Predictions of a model fitted to DFT for materials that may not exist:

K2GaFeO4 (space group P-3m1, no. 164)
functional: ML-r2SCAN, averaged at 300 K, over all directions
mean hole mass: 4.9 mₑ